{"compound": "MgHf2Ge4O13", "space_group": "P-4", "method": "ML-DFT-r2SCAN", "distance to the next conduction band [eV]": 1.09}
{"compound": "Ru2Cu2Ti", "space_group": "Cmmm", "method": "ML-DFT-r2SCAN", "hydrostatic bulk modulus [GPa]": 205}
{"compound": "CaSiP", "space_group": "I212121", "method": "ML-DFT-r2SCAN", "strongest infrared line [cm-1]": 413}
{"compound": "BaSr2P2O8", "space_group": "R-3", "method": "ML-DFT-HSE06", "electronic polarisability [Å³ per formula unit]": 16.1}
{"compound": "CuSi23O48", "space_group": "P1", "method": "ML-DFT-r2SCAN", "universal anisotropy index": 1.58}
{"compound": "MnSi3Ir4RuRh6", "space_group": "R-3m", "method": "ML-DFT-r2SCAN", "magnetic moment [μB/atom]": 0.000}
{"compound": "ZrRh4Pd2Sn", "space_group": "P4/mmm", "method": "ML-DFT-r2SCAN", "lowest plasmon [eV]": 14.9}
{"compound": "AgSc5Ca3", "space_group": "I-42m", "method": "ML-DFT-r2SCAN", "Young's modulus [GPa]": 46.1}
{"compound": "InSrSi", "space_group": "P213", "method": "ML-DFT-r2SCAN", "permittivity at 633 nm (ε1)": 9.2}
{"compound": "AsVO4", "space_group": "I41md", "method": "ML-DFT-r2SCAN", "mean sound speed [km/s]": 5.35}
{"compound": "YTi2S4O16", "space_group": "C2/m", "method": "ML-DFT-r2SCAN", "electron density of states mass [m_e]": 7.9}
{"compound": "ferroelectric orthorhombic zirconia(100)/aluminum antimonide (110) interface", "method": "ML-r2SCAN+rVV10", "shortest distance across [Å]": 1.78}
{"compound": "V2BaO2F8", "space_group": "P-1", "method": "ML-DFT-HSE06", "refractive index": 1.608}
{"compound": "CuUAs2", "space_group": "I4/mmm", "method": "ML-DFT-r2SCAN", "mean interband ε2 from 800 to 2500 nm": 22.5}
{"compound": "K4SnSe4", "space_group": "P21/c", "method": "ML-r2SCAN+rVV10", "hole density of states mass [m_e]": 4.4}
{"compound": "CuYZr4", "space_group": "Cmmm", "method": "ML-DFT-r2SCAN", "mean interband ε2 from 800 to 2500 nm": 46.6}